Estimates for ideal, clean interfaces

We ran ML-predicted r2SCAN+rVV10 on β-Mo$_2$N(101)/cubic NbRuSb(100) (remark: this method failed a lab check: work of separation) and found that its work of separation is 4.07 J m-2.
When cubic TaN(100)/tetragonal V$_8$N(110) is calculated with ML-predicted r2SCAN+rVV10, the work of separation is 4.48 J m-2.
We ran ML-predicted r2SCAN+rVV10 on Fm-3m Ac(110) on Im-3m Mo(111) and found that its work of separation is 2.88 J m-2.
We ran ML-predicted r2SCAN+rVV10 on bcc W(111)/hexagonal Na$_3$Sb(0001) (remark: this method failed a lab check: work of separation) and found that its work of separation is 1.26 J m-2.
When cubic CoSi$_2$(110)/B2 VTc(110) is calculated with ML-predicted r2SCAN+rVV10, the work of separation is 4.82 J m-2.
When Pm-3m YB6(110) on R-3m KYS2(10-14) is calculated with ML-predicted r2SCAN+rVV10 (remark: this method failed a lab check: work of separation), the work of separation is 1.19 J m-2.
We ran ML-predicted r2SCAN+rVV10 on fcc Ag(110)/rhombohedral Ni$_3$Se$_2$(01$\bar{1}$2) and found that its work of separation is 1.14 J m-2.
When orthorhombic BaAg$_2$(011)/tetragonal V$_3$B$_2$(100) is calculated with ML-predicted r2SCAN+rVV10, the work of separation is 2.13 J m-2.
When trigonal Ni$_2$In$_3$(10$\bar{1}$0)/cubic Ca(111) is calculated with ML-predicted r2SCAN+rVV10, the work of separation is 2.06 J m-2.
We ran ML-predicted r2SCAN+rVV10 on orthorhombic Nb$_2$B$_3$(010)/cubic V$_3$Si(110) and found that its work of separation is 4.76 J m-2.
When hexagonal NbN(10$\bar{1}$0)/cubic MgSe$_2$(100) is calculated with ML-predicted r2SCAN+rVV10 (remark: this method failed a lab check: work of separation), the work of separation is 0.53 J m-2.
We ran ML-predicted r2SCAN+rVV10 on cubic LiZn(110)/fcc Pd(100) and found that its work of separation is 3.69 J m-2.
We ran ML-predicted r2SCAN+rVV10 on bcc W(110)/cubic SrF$_2$(111) (remark: this method failed a lab check: work of separation) and found that its work of separation is 0.58 J m-2.
We ran ML-predicted r2SCAN+rVV10 on Be(0001) on ZnWO4(010) (wolframite structure) (remark: this method failed a lab check: a work of adhesion's change between two substrates) and found that its work of separation is 1.1 J m-2.
We ran ML-predicted r2SCAN+rVV10 on cubic RuAl(100)/hexagonal Zr(10$\bar{1}$1) and found that its work of separation is 6.12 J m-2.
When cubic Yb(100)/CrB-type TaB(010) is calculated with ML-predicted r2SCAN+rVV10, the work of separation is 2.85 J m-2.
We ran ML-predicted r2SCAN+rVV10 on Heusler Co$_2$FeSi(110)/rock-salt PaAs(100) and found that its work of separation is 2.91 J m-2.
We ran ML-predicted r2SCAN+rVV10 on hexagonal Hf(10$\bar{1}$0)/cubic SrSe(100) (remark: this method failed a lab check: work of separation) and found that its work of separation is 1.07 J m-2.
When Fm-3m ScSe(100) on Fm-3m ZrB12(100) is calculated with ML-predicted r2SCAN+rVV10, the work of separation is 2.45 J m-2.
When C15 NdPt$_2$(100)/rhombohedral CdCN$_2$(01$\bar{1}$2) is calculated with ML-predicted r2SCAN+rVV10 (remark: this method failed a lab check: work of separation), the work of separation is 1.52 J m-2.
We ran ML-predicted r2SCAN+rVV10 on orthorhombic HfSi$_2$(010)/cubic MgS(100) (remark: this method failed a lab check: work of separation) and found that its work of separation is 1.84 J m-2.
When rhombohedral LaAlO$_3$(10$\bar{1}$4)/cubic PbS(100) is calculated with ML-predicted r2SCAN+rVV10, the work of separation is 0.76 J m-2.
We ran ML-predicted r2SCAN+rVV10 on rhombohedral Zr$_3$O(0001)/hexagonal AuSn(0001) and found that its work of separation is 3.39 J m-2.
When fcc Au(100)/orthorhombic LaYO$_3$(100) is calculated with ML-predicted r2SCAN+rVV10 (remark: this method failed a lab check: work of separation), the work of separation is 1.07 J m-2.
When Fm-3m TiC(100) on Fd-3m ZrW2(110) is calculated with ML-predicted r2SCAN+rVV10, the work of separation is 3.78 J m-2.
When Fm-3m Au(100) on P2/c ZnWO4(110) is calculated with ML-predicted r2SCAN+rVV10 (remark: this method failed a lab check: work of separation), the work of separation is 0.74 J m-2.
When β-W(100)/rhombohedral HgIn(10$\bar{1}$4) is calculated with ML-predicted r2SCAN+rVV10, the work of separation is 2.96 J m-2.
When Fm-3m Ag(111) on F-43m BN(111)B is calculated with ML-predicted r2SCAN+rVV10 (remark: this method failed a lab check: work of separation), the work of separation is 1.12 J m-2.
When Cr(110) on a FeB-type ZrSi(210) substrate is calculated with ML-predicted r2SCAN+rVV10 (remark: this method has passed no lab check, and failed one on pairs that react), the work of separation is 3.41 J m-2.
We ran ML-predicted r2SCAN+rVV10 on cubic BaNbO$_3$(100)/bcc Ta(110) and found that its work of separation is 3.04 J m-2.
We ran ML-predicted r2SCAN+rVV10 on rhombohedral LiRhO$_2$(0001)/orthorhombic LaGaO$_3$(110) and found that its work of separation is 1.31 J m-2.
When Pnma Na2S5(011) on R-3m KLaO2(10-14) is calculated with ML-predicted r2SCAN+rVV10, the work of separation is 0.46 J m-2.